Predictions of a model fitted to DFT for possibly hypothetical materials

HfIr4MgGa2 (No. 123)
functional: ML-DFT-r2SCAN
ε2^inter(3 eV): 15.6

Hf8V4Pd3Pt (No. 123)
functional: ML-DFT-r2SCAN
ε2^inter(3 eV): 13.3